These calculated values have been blurred a little, so none is exact

Calculations on the Sc-F pair (Sc_Hf–F_O) in HZO (HfZrO₄) in Pc (ordered alloy) with approximate DFT-HSE06 yield a binding energy (F_O[+1] + Sc_Hf[0] ⇌ (F_O–Sc_Hf)[+1], positive = bound) of 0.43 eV. Calculations on Hf-site Al in m-hafnium oxide with approximate DFT-HSE06 (remark: the host may rearrange around Al_Hf(+1)) yield a transition level ε(+1/0) measured from the VBM of 0.59 eV. Calculations on Mn interstitial migration in zincblende aluminum arsenide in F4̄3m (2+ charge state, unpaired electrons: 5) with approximate DFT-r2SCAN yield a migration barrier in all three dimensions of 0.74 eV. With approximate DFT-HSE06, we obtain for the O-Zr pair (Oᵢ–Zr_Y) in cubic yttrium oxide in Ia3̄ a transition level ε(+1/-1) measured from the VBM of 1.45 eV.